These calculated values have been blurred a little, so none is exact

Task: estimate the approximate r2SCAN result for diffusion of the $\mathrm{Re_{Ni}}$-$\mathrm{V_{Ni}}$ complex in fcc Ni.
Answer: energy barrier for three-dimensional migration 1.57 eV

Q: What does approximate HSE06 give for Sn migration by the interstitial mechanism in In2O3 (Ia-3) (bixbyite, charge +4) (remark: In r2SCAN a form with the displaced host atom further from the guest, or the host further rearranged, lies up to 0.9 eV below the lowest compact form; The r2SCAN search in 320 sites also met a path whose top is at only about 1.4 eV; The lowest form's or the saddle's largest moves, in the smaller cell and then in HSE06, add up to over 0.8 Å, so HSE06's value is less sure)?
A: The energy barrier for three-dimensional migration is 1.77 eV.

Q: What does approximate r2SCAN give for Br migration by the interstitial mechanism in GaAs (F-43m) (zinc-blende, charge -1)?
A: The energy barrier for three-dimensional migration is 1.07 eV.

Q: What does approximate r2SCAN give for Cl migration by the interstitial mechanism in Y3Al5O12 (Ia-3d) (garnet, charge +1)?
A: The energy barrier for three-dimensional migration is 1.49 eV.

Task: estimate the approximate r2SCAN result for fluorine interstitial migration in zinc-blende GaP (-1 charge state).
Answer: energy barrier for three-dimensional migration 0.97 eV

Q: What does approximate r2SCAN give for potassium interstitial migration in zinc-blende BN (+1 charge state)?
A: The energy barrier for three-dimensional migration is 2.03 eV.

Q: What does approximate HSE06 give for diffusion of the $\mathrm{Ti_{Zn}}$-$\mathrm{V_{Zn}}$ complex in wurtzite ZnO (neutral)?
A: The migration energy in the (0 0 1) plane is 1.97 eV.

Task: estimate the approximate r2SCAN result for diffusion of the $\mathrm{Mg_{Be}}$-$\mathrm{V_{Be}}$ complex in wurtzite BeO (-2 charge state).
Answer: migration energy in the (0 0 1) plane 1.77 eV

Q: What does approximate r2SCAN give for diffusion of the $\mathrm{In_{W}}$-$\mathrm{V_{W}}$ complex in bcc W?
A: The energy barrier for three-dimensional migration is 2.42 eV.

Q: What does approximate HSE06 give for diffusion of the $\mathrm{S_{O}}$-$\mathrm{V_{O}}$ complex in rutile SnO$_2$ (+2 charge state)?
A: The migration barrier along [0 0 1] is 2.32 eV.

Task: estimate the approximate HSE06 result for gallium interstitial migration in wurtzite AlN (+1 charge state).
Answer: migration energy in the (0 0 1) plane 0.19 eV

Task: estimate the approximate HSE06 result for molybdenum interstitial migration in zinc-blende AlAs (neutral) (remark: At the highest saddle the closed shell isn't the lowest electronic state; If the spin changes on the way, to 4 unpaired electrons, the barrier in r2SCAN could be as low as 2.25 eV; If the spin changes on the way, to 4 unpaired electrons, the barrier in HSE06 could be as low as 2.22 eV; If the spin changes on the way, to 2 unpaired electrons, the barrier in r2SCAN in the smaller cell could be as low as 2.72 eV).
Answer: energy barrier for three-dimensional migration 3.7 eV

Q: What does approximate r2SCAN give for zinc interstitial migration in zircon-type ZrSiO$_4$ (+2 charge state)?
A: The migration barrier along [0 0 1] is 0.1 eV.

Q: What does approximate r2SCAN give for boron interstitial migration in bulk 2H-WSe$_2$ (+1 charge state)?
A: The migration energy in the (0 0 1) plane is 1.1 eV.

Q: What does approximate r2SCAN give for platinum interstitial migration in orthorhombic YF$_3$ (neutral)?
A: The migration barrier along [0 1 0] is 1 eV.

Q: What does approximate r2SCAN give for chlorine interstitial migration in zircon-type HfSiO$_4$ (+1 charge state) (remark: The lowest form's or the saddle's largest moves, in the smaller cell and then in HSE06, add up to over 0.8 Å, so HSE06's value is less sure)?
A: The migration barrier along [0 0 1] is 0.73 eV.

Q: What does approximate r2SCAN give for C migration by the vacancy mechanism in HfO2 (P21/c) (monoclinic, on O's site, paired with a vacancy of O, charge 0)?
A: The migration barrier along [0 1 0] is 3.01 eV.

Q: What does approximate r2SCAN give for iron interstitial migration in zinc-blende BAs (neutral, unpaired electrons: 2)?
A: The energy barrier for three-dimensional migration is 1.65 eV.

Task: estimate the approximate r2SCAN result for diffusion of the $\mathrm{Zn_{Al}}$-$\mathrm{V_{Al}}$ complex in fcc Al.
Answer: energy barrier for three-dimensional migration 0.74 eV

Q: What does approximate r2SCAN give for diffusion of the $\mathrm{C_{O}}$-$\mathrm{V_{O}}$ complex in bixbyite Sc$_2$O$_3$ (neutral)?
A: The energy barrier for three-dimensional migration is 2.18 eV.

Task: estimate the approximate r2SCAN result for nitrogen interstitial migration in bixbyite Y$_2$O$_3$ (-3 charge state) (remark: In r2SCAN a form with the displaced host atom further from the guest, or the host further rearranged, lies up to 0.3 eV below the lowest compact form).
Answer: energy barrier for three-dimensional migration 2.5 eV

Task: estimate the approximate HSE06 result for Nb migration by the vacancy mechanism in ZrO2 (P21/c) (monoclinic, on Zr's site, paired with a vacancy of Zr, charge -3).
Answer: migration barrier along [0 0 1] 3.33 eV

Task: estimate the approximate r2SCAN result for sulfur interstitial migration in θ-Al$_2$O$_3$ (-2 charge state).
Answer: migration barrier along [0 1 0] 1.71 eV

Q: What does approximate r2SCAN give for zirconium interstitial migration in 4H-SiC (neutral, unpaired electrons: 2) (remark: If the spin changes on the way, to 0 unpaired electrons, the barrier in r2SCAN could be as low as 1.45 eV; If the spin changes on the way, to 0 unpaired electrons, the barrier in HSE06 could be as low as 1.50 eV)?
A: The migration energy in the (0 0 1) plane is 1.72 eV.